1. Ca2Al3O5(OH)3 [Cmce]: ML-r2SCAN elastic constant C12 60 GPa
2. Fe2MgMoO6 [R3]: ML-r²SCAN+U elastic constant C12 154 GPa
3. Ca4Y4GaPt2 [C2/m]: ML-r2SCAN elastic constant C12 30 GPa
4. Pm12Ho5Hf4BC18 [Pnnm]: ML-r2SCAN elastic constant C12 53 GPa
5. Mn6RhO2 [P-62m]: ML-r2SCAN elastic constant C12 77 GPa
6. Ti14H18MgO12P2 [P-1]: ML-r²SCAN+rVV10 elastic constant C12 57 GPa
7. K4MgAs2 [R-3m]: ML-r²SCAN+rVV10 elastic constant C12 12 GPa
8. IrRhCu6 [P4/mmm]: ML-r2SCAN elastic constant C12 167 GPa
9. BaZn3Al2 [Cmcm]: ML-r2SCAN elastic constant C12 38 GPa
10. Ti2AuC [P4/nmm]: ML-r2SCAN elastic constant C12 121 GPa
11. La2V2Si2Ge [C2/m]: ML-r2SCAN elastic constant C12 49 GPa
12. Y12Al7Ge [P4mm]: ML-r2SCAN elastic constant C12 39 GPa